Rb₂SnSe₂S(001) slab [P1̄] by ML-r2SCAN+rVV10 => surface energy per unit area 0.22 J/m²
NdTeBr(100) slab [Pbca] by ML-r2SCAN (remark: 4f levels left out) => ionization energy 5.81 eV
α-Ga₂O₃(0001)–YGe interface by ML-r2SCAN with HSE06 band edges (remark: this method failed a lab check) => electron Schottky barrier 0.07 eV
MgRh₂Ge [Fm3̄m] by ML-HSE06 => estimated bandgap 0.00 eV
amorphous Zn44Si29Se27 oxide by ML-r2SCAN with HSE06's shift (remark: a learned potential made the glass; this method failed a lab check) => estimated band gap energy by the Tauc method 4.34 eV
Ag, dilute Ni solute by ML-r2SCAN => heat of solution ΔH_sol from the pure element 0.94 eV
Ba₄Sn₄Te₄SeO₃ [Fmmm] by ML-r2SCAN => G-modulus 20.4 GPa
K₂Be₄Zn₂Se₂S₉ [Cc] by ML-r2SCAN+rVV10 => formation energy per atom -0.94 eV atom⁻¹
HfMo₂N₅ [P2₁/c] by ML-r2SCAN => estimated bandgap 0.00 eV
AgBi2VTe2O10 [P-1], (01-1) surface by ML-r2SCAN => surface energy per unit area 0.35 J/m²
Pt₁₅Sc₁₆RuO₅₆ [R3̄m] by ML-r2SCAN => conduction-band effective mass 6.6 m₀
Y₃CuSb₂Pd₁₄ [R3̄m] by ML-r2SCAN => estimated bandgap 0.00 eV
cubic Nb₃Sn(110) deposited on rhombohedral ZnSnF₆(112̄0) by ML-r2SCAN+rVV10 (remark: this method failed a lab check) => work of separation 3.45 J/m²
amorphous Ge12Si15Te73 by ML-HSE06 (remark: a learned potential made the glass) => estimated electronic gap not counting tail states 1.42 eV
V₁₂Rh₅₇Ir₃B(001) slab [Cm] by ML-r2SCAN => ΔE_OH* (r2SCAN) -0.52 eV
amorphous BaO-Bi₂O₃-La₂O₃ (molar ratio 65.8:21.5:12.8) by ML-r2SCAN with HSE06's shift (remark: a learned potential made the glass; this method failed a lab check) => estimated band gap energy by the Tauc method 3.31 eV
Fe₇H₆BrN₅Zn [Cc] by ML-r2SCAN+rVV10 => G-modulus 18.1 GPa
InAlP₂(001)–Ba interface by ML-r2SCAN => interface energy -1.87 J/m²
Bi(0001) on SiO2(101) (α-cristobalite structure) by ML-r2SCAN+rVV10 (remark: this method failed a lab check) => work of separation 0.19 J/m²
amorphous Y₂O₃-SiO₂-Al₂O₃ (molar ratio 40.5:47.3:12.2) by ML-r2SCAN (remark: a learned potential made the glass) => E_form -3.44 eV atom⁻¹
Zn4Sn3WO13 [R3m] by ML-HSE06 => estimated bandgap 3.30 eV
LiBa₄W₂N₇ [P2/c] by ML-r2SCAN => bulk modulus B0 65 GPa
AlN(101̄0)–RhGa interface by ML-r2SCAN => interface energy 2.22 J/m²
Mg₂ZnCr₆O₁₂ [Pmmn] by ML-r2SCAN+U (remark: without LO-TO splitting) => maximum zone-center phonon frequency (no LO-TO splitting) 713 cm-1